Surrogate-model predictions

Crystal & Functional & Remark & Result \\
\hline
P6/mmm MgB2(10-10) on P-3m1 MgI2(0001) & ML-estimated r2SCAN+rVV10 & this method failed a lab check: work of separation & separation work 0.36 J/m² \\
R3̄m KErTe₂(0001) covered by Fm3̄m LaMg₃(111) & ML-estimated r2SCAN+rVV10 & this method failed a lab check: work of separation & separation work 0.71 J/m² \\
I4₁/amd HfSiO₄(110) covered by Im3̄m Li(110) & ML-estimated r2SCAN+rVV10 & this method failed a lab check: work of separation & separation work 1.38 J/m² \\
Fm3̄m Rb₂Te(111) covered by P2₁2₁2 Pd₇Se₄(110) & ML-estimated r2SCAN+rVV10 & this method failed a lab check: work of separation & separation work 0.73 J/m² \\
Pmn2₁ Te₂SO₇(010) covered by I4/mmm TiH₂(112) & ML-estimated r2SCAN+rVV10 & this method failed a lab check: work of separation & separation work 0.8 J/m² \\
Pm-3m TmMg(100) on C2/c Y2MoO6(010) & ML-estimated r2SCAN+rVV10 & this method failed a lab check: work of separation & separation work 3.36 J/m² \\
Pm3̄m KZnF₃(100) covered by P4̄2₁m BaS₃(100) & ML-estimated r2SCAN+rVV10 & - & separation work 0.81 J/m² \\
Fd3̄m Ge(110) covered by Cmcm CaAg(111) & ML-estimated r2SCAN+rVV10 & this method failed a lab check: work of separation & separation work 1.93 J/m² \\
Fm-3m ZrO2(111) on Fm-3m SrO(100) & ML-estimated r2SCAN+rVV10 & - & separation work 0.5 J/m² \\
Pbam Ru₅Si₃(110) covered by Pm3̄m Sc₃InN(110) & ML-estimated r2SCAN+rVV10 & - & separation work 3.27 J/m² \\
C2 Ni5Ge3(100) on Pm-3n V3Si(110) & ML-estimated r2SCAN+rVV10 & - & separation work 5.11 J/m² \\
Ag(001) on GeO2(101) (rutile structure) & ML-estimated r2SCAN+rVV10 & this method failed a lab check: a work of adhesion's change between two substrates & ideal work of separation (W_sep) 1.22 J/m² \\
Fm3̄m TiN(100) covered by Pm3̄m LaMg(110) & ML-estimated r2SCAN+rVV10 & - & separation work 1.63 J/m² \\
Co(0001)/KBr(001) (rock salt structure) stack & ML-estimated r2SCAN+rVV10 & this method failed a lab check: a work of adhesion's change between two substrates & ideal work of separation (W_sep) 0.42 J/m² \\
Fm3̄m Co₂FeAl(100) covered by I4/mmm MoSi₂(101) & ML-estimated r2SCAN+rVV10 & - & separation work 4.45 J/m² \\
Pm-3m SrTl(100) on Im-3m W(100) & ML-estimated r2SCAN+rVV10 & - & separation work 2.72 J/m² \\
Ni(001)/TiSi₂(111) (C54 structure) stack & ML-estimated r2SCAN+rVV10 & this method has passed no lab check, and failed one on pairs that react & ideal work of separation (W_sep) 4.73 J/m² \\
P6₃/mmc InGaO₃(101̄2) covered by Fm3̄m Au(110) & ML-estimated r2SCAN+rVV10 & this method failed a lab check: work of separation & separation work 1.15 J/m² \\
R3̄m NaLuS₂(101̄4) covered by P4/nmm LaSF(001) & ML-estimated r2SCAN+rVV10 & - & separation work 1.06 J/m² \\
Al3Sc(111) on Ta2Si(112) (CuAl2 structure) & ML-estimated r2SCAN+rVV10 & this method has passed no lab check, and failed one on pairs that react & ideal work of separation (W_sep) 3.21 J/m² \\
P2₁3 RhSi(110) covered by P6̄2m Pt₂Ge(101̄0) & ML-estimated r2SCAN+rVV10 & - & separation work 3.07 J/m² \\
P6₃/mmc Zr₃Al₃C₅(0001) covered by P6₃/mcm Hf₅Al₃N(101̄0) & ML-estimated r2SCAN+rVV10 & - & separation work 2.58 J/m² \\
R-3m B6O(0001) on R-3 La4Ti3O12(0001) & ML-estimated r2SCAN+rVV10 & - & separation work 2.16 J/m² \\
P6/mmm NdGa₂(101̄2) covered by Pm3̄m ScAl₃(100) & ML-estimated r2SCAN+rVV10 & - & separation work 2.35 J/m² \\